compound	symmetry	functional	elastic constant (C13) [GPa]
NbCuP$_2$ (niobium copper phosphide)	No. 62	ML-r²SCAN	105
In$_3$Nb$_4$O$_8$ (indium niobium oxide)	No. 189	ML-r2SCAN+rVV10	36
HfRe5Ru6	P1	ML-r²SCAN	222
CuGa$_{14}$AlO$_{24}$ (copper gallium aluminum oxide)	No. 1	ML-r2SCAN+U	131
InGe$_3$N$_3$	No. 148	ML-r²SCAN	29
Zn$_5$Co$_6$Sb$_2$Mo$_2$	No. 44	ML-r²SCAN	98
LaInHgBi	Pmmm	ML-r2SCAN+rVV10	43
FeCuH (iron copper hydride)	No. 123	ML-r²SCAN	124
Ir-Cu-Al compound IrCuAl$_2$	No. 123	ML-r²SCAN	156
Ni-Ag-Cu compound NiAg$_3$Cu$_2$	No. 123	ML-r²SCAN	120
Hf-Zn-Cu-Ir compound Hf$_9$Zn$_{12}$Cu$_2$Ir$_4$	No. 166	ML-r²SCAN	100
Ba-Pt-Ag compound BaPt$_3$Ag$_2$	No. 191	ML-r²SCAN	86